According to ML-r2SCAN+U and HSE06, Zn5Si2Sn5Ge3S20 (space group R-3) has a static ε_r of 17.6. At the ML-r2SCAN+rVV10 with HSE06 band edges level, baddeleyite-type ZrO2(−111) with a CuAu(101) overlayer shows a Schottky barrier Φ_n of 1.72 eV. At the ML-DFT-r2SCAN level, CaTi5 (space group P4mm) shows a K_0 of 67 GPa. According to ML-r2SCAN+rVV10, amorphous Zr86Hf7Sb4Nb3 oxide (remark: a learned potential made the glass) has a volumetric mass density of 5.82 g/cm3. According to ML-r2SCAN+rVV10, amorphous Si0.79Ga0.14La0.07O1.895 (remark: a learned potential made the glass) has a ΔE_f of -2.91 eV atom⁻¹. At the ML model of the study of adsorption in HSE06 (starting from r2SCAN's structures) level, the (100) surface of TiGa (space group P213) shows a DFT-HSE06 adsorption energy of atomic fluorine of -1.89 eV. At the ML-r2SCAN, quasi-harmonic to first order level, HfB12 (space group Fm-3m) shows an average linear CTE at 300 K (r2SCAN) of 5.4 ppm/°C. According to ML-r2SCAN+rVV10, ZrTaSi4 (space group F222) has a modulus of rigidity (G) of 127 GPa. At the ML-DFT-r2SCAN level, Y3ONSe2 (space group Pnma) shows an electron effective mass of 0.94 m0. At the ML-r2SCAN with HSE06 band edges level, the Hf2Si–Ga2AsSb(001) interface (remark: this method failed a lab check) shows a Schottky barrier Φ_n of 0.09 eV. According to ML-r2SCAN+rVV10, two-layer Ni2TaTe2 (remark: this method failed a lab check) has a work of adhesion of 0.373 J m-2. According to ML-DFT-r2SCAN, La3Co on amorphous HfO2 (remark: a learned potential made the glass; this method failed a lab check) has an effective work function (EWF) of 3.29 eV. According to ML-DFT-r2SCAN, the (100) surface of AgInP2O7 (space group P21/c) (from the bulk band edges) has an E_vac − E_VBM of 7.22 eV. According to an ML model of a learned potential, amorphous Se7Al4S89 has a volumetric mass density of 2.12 g/cm3. According to ML-DFT-r2SCAN, Tc-doped Ag at 400 K has a GB segregation free energy of -0.04 eV. According to ML-r2SCAN with HSE06 band edges, the ScAg–GaP(001) interface (remark: this method failed a lab check) has a Schottky barrier Φ_n of 0.83 eV. According to ML-DFT-HSE06, Ti11V13O54 (space group P-1) has an estimated band gap of 1.66 eV. At the ML-r2SCAN+rVV10 level, Ag2Cu4Ta2TeSe7 (space group Cm) shows a modulus of rigidity (G) of 17.7 GPa. At the ML-r2SCAN and r2SCAN+rVV10 level, Sr3Al2As4 (space group C2/c) shows an ε_∞ of 8.01. At the ML-r2SCAN+rVV10 level, the (101) surface of PdMg8In15Ge8As32 (space group I-4) shows an E_surf of 0.82 J m-2. At the ML-DFT-r2SCAN level, TiMgPtGa (space group F-43m) shows an estimated band gap of 0.00 eV. At the ML-r2SCAN+rVV10 level, amorphous In67Sn25Ga8 oxide (remark: a learned potential made the glass) shows a ΔE_f of -1.79 eV atom⁻¹. At the ML model of a learned potential level, amorphous Si0.56Al0.44OxNy (N/(N+O) = 0.1) shows a volumetric mass density of 2.55 g/cm3. According to ML-DFT-r2SCAN, the (201) surface of Ce2Ti2In (space group P4/mbm) has an E_ads(N) from r2SCAN of -3.04 eV.